1. Be₄NiSe₅ (Cm, no. 8): ML-r2SCAN shifted to the HSE06 gap absorption threshold for vertical transitions at α = 10 μm⁻¹ 2.60 eV
2. Te8Ir3RuAu3 (Cccm): ML-r2SCAN+rVV10 vibrational free energy at 100 K 16.2 meV atom⁻¹
3. NiSi₂(111)/TaP(001): ML-r2SCAN+rVV10 contact potential difference V_CPD 0.10 eV
4. Sc₂PtAlO (C2/m, no. 12): ML-r²SCAN ħω of the lowest plasmon 13.2 eV
5. Ba₂Ge₅N₈ (P2₁/m, no. 11): ML-r2SCAN + spin-orbit coupling r2SCAN E_g w/ SOC 2.64 eV
6. Y₄IrSe₂S (Imma, no. 74): ML-r²SCAN ħω of the lowest plasmon 15.3 eV
7. film of CdGeAs₂(100) on cubic C(111): ML-r2SCAN+rVV10 with HSE06 band edges E_c(CdGeAs₂) - E_c(C) -3.91 eV
8. Mn₂SiTeF₆ (Pnc2, no. 30): ML-r2SCAN+U+rVV10 phonon band center 295 cm⁻¹
9. ZnAlON (Pca2₁, no. 29), 300 K: ML-r²SCAN frequency below which phonons contribute 50% of κ_L 66.5 cm⁻¹
10. monoclinic terbium niobate, 300 K: ML-r²SCAN κ_L at 100 nm grain size 3.65 W m-1 K-1
11. Sc3In (Pm-3m): ML-r²SCAN imaginary part of the dielectric constant due to interband transitions at 3 eV 8.0
12. YCu₂B₆ (P6/mmm, no. 191): ML-r²SCAN stiffness coefficient c12 100 GPa
13. Zn₀.₆₈₇₅Hg₀.₃₁₂₅S₀.₈₁₂₅Se₀.₁₈₇₅/ZnSe heterostructure grown on Al₀.₃₁₂₅Ga₀.₆₈₇₅P(110): ML-HSE06 + spin-orbit coupling predicted band gap E_g of ZnSe 2.20 eV
14. W₄O₅ (Pmmn, no. 59): ML-r²SCAN net magnetic moment μ 0.000 Bohr magnetons per atom
15. F17H11N3 (P-421m): ML-r2SCAN + spin-orbit coupling k-linear conduction-band spin-splitting coefficient 0.0110 eV Å
16. ordered Ge₀.₂₅Si₀.₇₅ (P4̄m2, no. 115), germanium vacancy (V_{Ge}), growth conditions most conducive to defect formation: ML-r2SCAN with HSE06 band edges (remark: further charges may be stable) defect formation energy of the -1 charge state for E_F at the valence band edge 4.45 eV